# Values estimated by a neural network for real and hypothetical materials (not simulated directly)

La4Si3Ni2O14 (I4/mmm) by ML-r²SCAN0 → electronic part of the relative permittivity (ε<sub>el</sub>) 3.52
Ge<sub>5</sub>Si (C222<sub>1</sub>) by ML-r²SCAN → clamped-ion permittivity ε<sub>∞</sub> computed with the r2SCAN functional 16.4
RhPO<sub>4</sub> (I4<sub>1</sub>md) by ML-HSE → electronic part of the relative permittivity (ε<sub>el</sub>) 5.17
Pr<sub>3</sub>WO<sub>6</sub>(BO<sub>3</sub>) (P6<sub>3</sub>) by ML-r²SCAN and HSE06 → electronic part of the relative permittivity (ε<sub>el</sub>) 3.91
CaTi2F10 (C2) by ML-HSE → electronic part of the relative permittivity (ε<sub>el</sub>) 2.13
SrGeTe<sub>2</sub> (P4/nmm) by ML-HSE06, on the structure from r²SCAN+rVV10 → optical dielectric constant ε<sub>∞</sub> calculated with HSE06 15.6
La<sub>2</sub>HfFe<sub>3</sub>Cu<sub>10</sub>O<sub>15</sub> (P3) by ML-HSE → electronic part of the relative permittivity (ε<sub>el</sub>) 5.28
CsHTeOF<sub>4</sub> (P2<sub>1</sub>) by ML-r²SCAN → electronic part of the relative permittivity (ε<sub>el</sub>) 2.31